Machine-learning estimates, not calculations

estimated r2SCAN+rVV10 run on Cmcm HfGe2(010) on Cmc21 BaZnF4(110) (remark: this method failed a lab check: work of separation) finished: work of interfacial separation = 1.35 J m⁻²
estimated r2SCAN+rVV10 run on Au (111) on top of Mg-terminated MgB2 (0001) (aluminium diboride type) (remark: this method has passed no lab check, and failed one on pairs that react) finished: work of separation (WoS) = 3.03 J m⁻²
estimated r2SCAN+rVV10 run on I4/mmm ZrH2(112) on I41/amd Sn(100) finished: work of interfacial separation = 1.89 J m⁻²
estimated r2SCAN+rVV10 run on ThGe (100) on top of cubic CsPbBr3 (110) (remark: this method failed a lab check: work of separation) finished: work of interfacial separation = 0.57 J m⁻²
estimated r2SCAN+rVV10 run on I4/mcm Mo5Si3(110) on P42/nmc Nb4O5(100) finished: work of interfacial separation = 3.96 J m⁻²
estimated r2SCAN+rVV10 run on MgAg (110) on top of HgF2 (110) (remark: this method failed a lab check: work of separation) finished: work of interfacial separation = 3.84 J m⁻²
estimated r2SCAN+rVV10 run on Cu15Si4 (100) on top of Mo (100) finished: work of interfacial separation = 4.21 J m⁻²
estimated r2SCAN+rVV10 run on Ba2PbO4 (110) on top of ScN (100) finished: work of interfacial separation = 1.39 J m⁻²